Output of a DFT surrogate for possibly hypothetical materials

With ML-r2SCAN+rVV10, we obtain for a-Te41As29Ge26Sb4 (remark: a learned potential made the glass) a formation energy of 0.08 eV/atom.
With ML-r2SCAN+rVV10, we obtain for amorphous In42Sn36Ga22 oxide (remark: a learned potential made the glass) a formation energy of -1.81 eV/atom.
Calculations on a-Te41Sb35As24 with ML-r2SCAN+rVV10 (remark: a learned potential made the glass) yield a formation energy of 0.06 eV/atom.
Calculations on a-In2O3-SnO2-Al2O3-Bi2O3 (molar ratio 44.6:34.7:11.6:9.1) with ML-r2SCAN+rVV10 (remark: a learned potential made the glass) yield a formation energy of -1.96 eV/atom.
Calculations on a-SiO2-B2O3-CaO (molar ratio 80:11.1:8.9) with ML-r2SCAN+rVV10 (remark: a learned potential made the glass) yield a formation energy of -2.92 eV/atom.
Calculations on a-Te52Se34Si14 with ML-r2SCAN+rVV10 (remark: a learned potential made the glass) yield a formation energy of -0.07 eV/atom.
Calculations on a-HfO2-Sc2O3 (molar ratio 68.4:31.6) with ML-r2SCAN+rVV10 (remark: a learned potential made the glass) yield a formation energy of -3.77 eV/atom.
With ML-r²SCAN, we obtain for W60B26Ta14 metallic glass (remark: a learned potential made the glass) a formation energy of 0.07 eV/atom.